Estimates, from a fitted model

# ML-estimated bandgap [eV]; ML-estimated energy of formation [eV/atom]; ML-estimated melting temperature [K]
Gd0.93Sc1.07Se3: 1.22 -2.0 1705
La0.8Bi0.2CuSeCr: 0.50 -0.8 1463
SrMgSeF: 2.71 -2.6 1470
Cs2Tm3CuI11Cl2: 2.82 -1.6 823
KSbP1.95As0.05Se6: 2.09 -0.44 761
AgBaB5O9: 3.59 -2.6 1091
NaSmCdSe3: 2.34 -1.5 1291
CsIn2AgSe4: 1.58 -0.76 1060
La0.4Pr0.6ZnAsO: 1.52 -2.0 1831
TbTlTe3: 0.54 -0.9 1137
KS0.3O0.7: 2.98 -1.6 918
KY2CN2Cl3: 4.06 -1.9 1078
N2TiZn: 2.49 -1.0 1847
Ba2SbAsS5: 1.95 -1.2 1118
AgFeSiO4: 2.35 -2.0 1268
CuGa0.28In0.72S2: 1.66 -0.64 1340
Fe2Ru2Se7: 0.66 -0.47 1391
SiH2O3: 8.06 -2.1 556
GaP2Br9: 3.16 -0.63 339
ReH7C7O2: 3.21 -0.19 551
Eu0.8Cd0.2SnS3: 1.73 -1.2 1212
Cs2Fe3GeF12: 4.15 -2.7 1007
La15Br8P25: 1.09 -1.5 1568
Na0.6Li0.4SrN: 1.46 -0.50 1135